{"compound": "Ba3La2Sn10Pt10", "space_group": "Pmmm", "method": "ML-r2SCAN meta-GGA", "interband contribution to ε2 at 3 eV": 10}
{"compound": "CaBaO2", "space_group": "P4/mmm", "method": "ML-r2SCAN meta-GGA", "cohesive energy (E_coh) [eV atom⁻¹]": 5.3}